ML estimates for possibly hypothetical materials (not calculations).

At the ML-r²SCAN level, Cl2Ir3O7 (space group P-1) (at 300 K) shows a phonon thermal conductivity for a grain size of 100 nm of 6.8 W/(m K).